Estimated by a model fitted to DFT

| Compound | Functional | Remark | Result |
|---|---|---|---|
| hexagonal Ti3Se4(10-10)/WC-type ZrTe(10-10) stack | ML-estimated r2SCAN+rVV10 | - | work of separation (WoS) 0.89 J/m² |
| F-43m CuI(111)B on P-3m1 BaMg2Sb2(0001) | ML-estimated r2SCAN+rVV10 | - | work of separation (WoS) 0.57 J/m² |
| chalcopyrite MgGeAs2(110)/chalcopyrite MgGeP2(110) stack | ML-estimated r2SCAN+rVV10 | - | work of separation (WoS) 1.59 J/m² |
| δ-Ni2Si(001)/sillenite Bi12GeO20(110) stack | ML-estimated r2SCAN+rVV10 | this method failed a lab check: work of separation | work of separation (WoS) 1.21 J/m² |
| P63/mmc Ti(10-10) on P-4m2 InGaSb2(001) [zincblende (100)] | ML-estimated r2SCAN+rVV10 | this method failed a lab check: work of separation | work of separation (WoS) 3.34 J/m² |
| tetragonal Li2CN2(101)/wurtzite-stannite Cu2MgSiSe4(010) stack | ML-estimated r2SCAN+rVV10 | - | work of separation (WoS) 0.3 J/m² |
| cubic NiAl(111)/cubic Si(111) stack | ML-estimated r2SCAN+rVV10 | this method failed a lab check: work of separation | work of separation (WoS) 3.92 J/m² |
| CrB-type TaB(010)/tetragonal Ti4O5(101) stack | ML-estimated r2SCAN+rVV10 | - | work of separation (WoS) 4.43 J/m² |
| pyrite-type PdAs2(110)/anti-ThCr2Si2-type Gd2BiO2(103) stack | ML-estimated r2SCAN+rVV10 | - | work of separation (WoS) 1.27 J/m² |
| cubic BaO(100)/rhombohedral RbNdS2(10-11) stack | ML-estimated r2SCAN+rVV10 | - | work of separation (WoS) 0.33 J/m² |
| hexagonal Ti(0001)/monoclinic Co2Al9(001) stack | ML-estimated r2SCAN+rVV10 | - | work of separation (WoS) 4.29 J/m² |
| tetragonal Nb3B2(100)/trigonal HfTe2(0001) stack | ML-estimated r2SCAN+rVV10 | - | work of separation (WoS) 1.51 J/m² |
| P43212 Cu2S(100) on Pnma MoO3(100) | ML-estimated r2SCAN+rVV10 | - | work of separation (WoS) 0.48 J/m² |
| interface between TiN(001) and KCl(001) (rock salt type) | ML-estimated r2SCAN+rVV10 | this method failed a lab check: a work of adhesion's change between two substrates | interfacial cleavage energy 0.34 J/m² |
| interface between Pb(001) and Ta-terminated TaN(0001) (ε-TaN structure) | ML-estimated r2SCAN+rVV10 | this method has passed no lab check, and failed one on pairs that react | interfacial cleavage energy 3.02 J/m² |
| hexagonal ScB2(11-20)/olivine-type Ca2GeO4(100) stack | ML-estimated r2SCAN+rVV10 | this method failed a lab check: work of separation | work of separation (WoS) 1.59 J/m² |